{"compound": "Ta2Te3", "space_group": "R-3c", "system": "(01-12) surface plane", "method": "ML-DFT-r2SCAN", "adsorption energy of H by r2SCAN [eV]": -0.16}
{"compound": "URhIn", "space_group": "P-62m", "system": "(11-21) surface plane", "method": "ML-RPBE", "adsorption energy of C by RPBE [eV]": 2.21}
{"compound": "Li7NbO6", "space_group": "R3", "system": "(11-23) surface", "method": "an ML model of the study of adsorption in HSE06 (starting from r2SCAN's structures)", "adsorption energy of CO by HSE06 [eV]": -0.56}
{"compound": "Hf3AlN2", "space_group": "Immm", "system": "(010) surface plane", "method": "an ML model of the study of adsorption in HSE06 (starting from r2SCAN's structures)", "adsorption energy of CH3 by HSE06 [eV]": 0.06}
{"compound": "In6AsP5", "space_group": "C222", "system": "(110) surface plane", "method": "ML-RPBE", "adsorption energy of H by RPBE [eV]": 0.33}
{"compound": "ordered SnSb0.5As1.5", "space_group": "Immm", "system": "(121) surface plane", "method": "ML-RPBE", "adsorption energy of CH3 by RPBE [eV]": 0.98}
{"compound": "CeNi4Cd", "space_group": "F-43m", "system": "(111) surface plane", "method": "ML-DFT-r2SCAN", "adsorption energy of H by r2SCAN [eV]": -0.94}
{"compound": "Ba3TaPd3", "space_group": "I4mm", "system": "(110) surface", "method": "ML-RPBE", "adsorption energy of OH by RPBE [eV]": -1.86}